Estimates, from a fitted model

ML-estimated formation enthalpy [eV/atom]
BeH₆MoO₇, -1.50
Cs2Se, -1.32
CsHgCl₄, -1.29
Nb₃.₆Ge₀.₄, -0.15
YbBiSe₃, -1.11
Mg(NH₃)₂Br₂, -0.80
RbAs(HO2)2, -1.54
ZnP, -0.30
As₀.₉₇Sb₀.₀₃OF, -1.73
Ce₃Si₄, -0.76
Tb₇Hf₆I₃O₃₀, -3.19
Co₀.₂Pt₀.₈Sn₃, -0.33
MnC3O (Pm-3m), -0.35
LaO2, -3.27
K2PdAu3Cl15, -0.76
Te₃Pd, -0.25